Predictions of a model fitted to DFT for possibly hypothetical materials (not simulated directly).

When Zr2V3Mo6O24 [Pm-3] is calculated with ML-r²SCAN, the shear modulus is 70 GPa.
When Co₂Ga₃Zn₂Se₂F₁₇ [C2/c] is calculated with ML-r2SCAN+U, the shear modulus is 33 GPa.
When Sc10Tl3Sn6Sb7 [P321] is calculated with ML-r2SCAN+rVV10, the shear modulus is 33 GPa.
When Zr2SbMo12S18 [P-1] is calculated with ML-r2SCAN+rVV10, the shear modulus is 40 GPa.
When YTi₁₀As₅ [Pc] is calculated with ML-r²SCAN, the shear modulus is 74 GPa.
We ran ML-r²SCAN on HfZnFe [F-43m] and found that its shear modulus is 44 GPa.
We ran ML-r²SCAN on Ga₂HgO₄ [C2/m] and found that its shear modulus is 49 GPa.
We ran ML-r²SCAN on La4AuSn [P21/m] and found that its shear modulus is 17 GPa.